# Output of a DFT surrogate for known or invented materials (not simulated directly)

ML-HSE06, on the structure from r²SCAN+U, of the electrons alone, at long wavelengths run on YbNdGd2O6 [P4/mbm] finished: birefringence = 0.03
ML-DFT (r2SCAN) run on Sr8PdMgLa2 [P2/m] finished: rms Fermi velocity = 2.2 ×10⁵ m/s